Output of a DFT surrogate for materials that may not exist:

| Compound | Space group | Method | Remark | Result |
|---|---|---|---|---|
| amorphous Se-Sn-Te (36 at.% Sn and 16 at.% Te, balance Se) | - | ML-r2SCAN+rVV10 | a learned potential made the glass | energy of formation -0.22 eV per atom |
| CuZn(110) deposited on PtCoO₂(112̄0) | - | ML-r2SCAN+rVV10 | this method failed a lab check | ideal work of separation 2.31 J/m2 |
| amorphous Si-Al-O (cation ratio Si:Al = 73:27) | - | ML-r²SCAN | a learned potential made the glass | ΔEf -2.94 eV per atom |
| Cu₃Ga₃MgRu₂Sn | Cm | ML-r²SCAN | - | Drude plasma frequency 4.40 eV |
| K6Ni3Sb2P4 | Cmcm | ML-HSE | - | predicted electronic band gap 0.89 eV |
| monoclinic Te₂O₅(100) with a ferroelectric orthorhombic HfO₂(100) overlayer, coincidence cell 3 | - | ML-r2SCAN+rVV10 with HSE06 band edges | - | valence band lineup (HfO₂ measured from Te₂O₅) -0.12 eV |
| Ca₂GaNSi | P2₁/m | ML-r²SCAN | - | heat of formation -0.80 eV per atom |
| O₆RhSc₃ | Ia3̄ | ML-r²SCAN | - | orientation-averaged linear expansion coefficient α(300 K) 6.2 ppm/°C |